* 1L MoTe2 in contact with Cu3Au (111): ML-r²SCAN+rVV10 unrelaxed work of adhesion 0.89 J/m2
* P63/mmc CuScO2 (10-10) covered by P-4m2 Si3Ge (112) [diamond structure (110)]: ML-r²SCAN+rVV10 (remark: this method failed a lab check) W_sep 1.34 J/m2
* BaYPdS3 (Cmcm, no. 63): ML-r²SCAN G-modulus 24.8 GPa
* LiGeC3As4 (Pbam, no. 55): ML-r²SCAN+rVV10 B_0 33.5 GPa
* CuW7(P2O7)8 (C2/c, no. 15): ML-HSE06 predicted energy gap 1.11 eV
* NaTaO3/KTa0.25Nb0.75O3 heterojunction, (001) orientation, at the in-plane lattice constant of SrTiO3: an ML model of a dielectric-dependent hybrid with spin–orbit coupling (remark: this method failed a lab check) ΔE_c (KTa0.25Nb0.75O3 relative to NaTaO3) -1.08 eV
* Ba2CaP6O18 (C2, no. 5): ML-r²SCAN, quasi-harmonic to first order average linear CTE at room temperature (r2SCAN) 11.1 ×10⁻⁶ K⁻¹
* La2Zr2Se7 (Fd-3m, no. 227): ML-r²SCAN average linear thermal expansivity at room temperature 12.2 ×10⁻⁶ K⁻¹
* HgGa2Te4 (I-4, no. 82): ML-r²SCAN+rVV10 average lattice thermal conductivity κ_L at room temperature without isotope scattering (Boltzmann transport equation, r2SCAN) 1.97 W/(m K)
* P3121 BeF2 (10-10)/P63/mmc MoTe2 (0001) junction: ML-r²SCAN+rVV10 with HSE06 band edges ΔE_v (BeF2 relative to MoTe2) -6.76 eV
* NiPd3Ru2Pt2(001) slab (I4mm, no. 107): ML-r²SCAN E_vac − E_F 4.98 eV
* Cs4TeO5 (P-1), (011) surface: ML-r²SCAN+rVV10 surface energy 0.36 J/m2
* Na4MgGe2Se6 (C2, no. 5): ML-r²SCAN B_0 29.2 GPa
* La2O (P-3m1, no. 164), V_La^0, La-rich: ML-r²SCAN+rVV10 formation enthalpy 1.39 eV
* Ba2La2Si4O13 (I-4m2): ML-HSE06 predicted energy gap 6.39 eV
* Au3Cu7Ti4(10-1) slab (C2/m, no. 12): ML-r²SCAN F adsorption energy (r2SCAN) -2.16 eV
* Dy3YN4 (P63/mmc, no. 194): ML-r²SCAN, quasi-harmonic to first order average linear CTE at room temperature (r2SCAN) 8.1 ×10⁻⁶ K⁻¹
* PbSnSe3 (P21/m): ML-HSE06 predicted energy gap 0.50 eV
* Al0.8125Ga0.1875As/In0.25Al0.75As0.25P0.75 heterojunction, (001) orientation, at the in-plane lattice constant of In0.625Al0.375P: ML-HSE06 with spin–orbit coupling (remark: this method failed a lab check) ΔE_v (Al0.8125Ga0.1875As relative to In0.25Al0.75As0.25P0.75) 0.24 eV
* AgAlTeSe (I212121, no. 24), V_Ag: ML-DD-RSH-CAM (remark: further charges may be stable) acceptor ionization energy (0/−1) 0.10 eV
* Co2Ti3V(PO4)6 (P1, no. 1): ML-r²SCAN+U m_e* 35 mₑ
* diamond (001) with a NiSi2 overlayer: ML-r²SCAN interface energy 3.39 J/m2
* CaAgAuSiTe4 (C2, no. 5): ML-r²SCAN and r²SCAN+rVV10 total (electronic + ionic) dielectric constant 15.0
* CsYGe2Cl8 (P-1, no. 2): ML-r²SCAN and r²SCAN+rVV10 electronic part of the relative permittivity (ε_el) 3.25
* Ga in Rh at 400 K: ML-r²SCAN free energy of grain boundary segregation -0.34 eV
* La3Mg2Ga9Cu (C2/m, no. 12): ML-r²SCAN plasma energy 3.31 eV
* Eu3B2S6 (C2/c, no. 15): ML-r²SCAN m_e* 1.34 mₑ
* glassy GeO2-In2O3 (25 mol% In2O3, balance GeO2): ML-r²SCAN+rVV10 (remark: a learned potential made the glass) density 5.34 g/cm^3
* CdAl2Te4 (I-4, no. 82), Y_Cd: ML-HSE06 (remark: further charges may be stable) donor level (+1/0) above E_v 2.05 eV
* amorphous Co28Cr46B22Ga4: ML-r²SCAN (remark: a learned potential made the glass) per-atom formation energy 0.16 eV per atom
* glassy Zr46Mg29Te13Sn12: ML-r²SCAN+rVV10 (remark: a learned potential made the glass) Young's modulus E 71 GPa
* Pd5In3 on ZnSe(110): ML-r²SCAN interface energy 0.97 J/m2